Estimated by a model fitted to DFT

Compound	Method	Remark	Interfacial work of separation [J m⁻²]
hexagonal Si3N4 (0001) covered by hexagonal ZrTe (11-20)	estimated r2SCAN+rVV10	this method failed a lab check: work of separation	2.56
cubic NaCl (110) covered by triclinic Ca2V2O7 (001)	estimated r2SCAN+rVV10	-	0.61
orthorhombic RuB2 (001) covered by cubic TbZn (100)	estimated r2SCAN+rVV10	-	4.01
hexagonal ThNi2 (10-11) covered by tetragonal MnPt (001)	estimated r2SCAN+rVV10	-	3.54
cubic CuAu3 (100) covered by orthorhombic TiGe2 (111)	estimated r2SCAN+rVV10	-	2.31
cubic TiIr3 (100) covered by cubic HgPo (110)	estimated r2SCAN+rVV10	-	2.96
Pm-3m ScAl3(110) on R-3c InF3(01-12)	estimated r2SCAN+rVV10	this method failed a lab check: work of separation	1.93
trigonal CaZn2P2 (0001) covered by orthorhombic Sr2Sn (101)	estimated r2SCAN+rVV10	-	1.17
cubic Na (111) covered by cubic V (100)	estimated r2SCAN+rVV10	-	0.99
cubic Mo (100) covered by rhombohedral Mo3Te4 (01-12)	estimated r2SCAN+rVV10	-	2.3
P63/mmc Tm(10-10) on C2/c Pd5B2(201)	estimated r2SCAN+rVV10	-	3.81
orthorhombic FeP2 (101) covered by cubic MgAl2O4 (100)	estimated r2SCAN+rVV10	-	1.74
P4/mmm NbIr(100) on P4/mmm Ba2Nb5O9(001)	estimated r2SCAN+rVV10	-	2.62
rhombohedral NaRhO2 (10-14) covered by orthorhombic Ag3Sn (001)	estimated r2SCAN+rVV10	this method failed a lab check: work of separation	1.33
hexagonal Ru2B3 (10-11) covered by orthorhombic Zr3AlN (001)	estimated r2SCAN+rVV10	-	4.3
cubic Li2S (111) covered by orthorhombic ZrGe (001)	estimated r2SCAN+rVV10	this method failed a lab check: work of separation	1.02
cubic NdZn (110) covered by hexagonal V2GaC (0001)	estimated r2SCAN+rVV10	-	3.21
hexagonal Ti (0001) covered by cubic LaMg2 (111)	estimated r2SCAN+rVV10	-	2.58
cubic V3Ge (111) covered by W (110) (Im-3m)	estimated r2SCAN+rVV10	-	4.93
C2/m Pt3Si(10-1) on P-3m1 SnS2(0001)	estimated r2SCAN+rVV10	this method failed a lab check: work of separation	0.63
Fm-3m YB12(111) on Pa-3 MgSe2(100)	estimated r2SCAN+rVV10	this method failed a lab check: work of separation	1.23
cubic FeNi3 (100) covered by cubic Cr (110)	estimated r2SCAN+rVV10	-	5.16
P63/mmc Co(0001) on Cmcm Nb2B3(111)	estimated r2SCAN+rVV10	-	3.88
Fd-3m LiGa(111) on Pna21 MgGeN2(010)	estimated r2SCAN+rVV10	this method failed a lab check: work of separation	1.45
tetragonal WO3 (001) covered by cubic YZn (100)	estimated r2SCAN+rVV10	this method failed a lab check: work of separation	3.15
tetragonal NbP (103) covered by hexagonal Mg (0001)	estimated r2SCAN+rVV10	-	1.81
Fm-3m Pt(111) on I222 Ag2BaSnSe4(010)	estimated r2SCAN+rVV10	this method failed a lab check: work of separation	1.71
tetragonal Nb4O5 (201) covered by tetragonal ZrH2 (101)	estimated r2SCAN+rVV10	-	2.55
P213 CoSi(110) on P-6m2 MoP(10-11)	estimated r2SCAN+rVV10	-	3.37
cubic BN (110) covered by tetragonal NiF2 (100)	estimated r2SCAN+rVV10	-	0.97
tetragonal Ga2AsP (112) [zincblende (110)] covered by cubic RuSi (100)	estimated r2SCAN+rVV10	-	1.83
tetragonal Cr5B3 (101) covered by cubic Al (111)	estimated r2SCAN+rVV10	-	3.88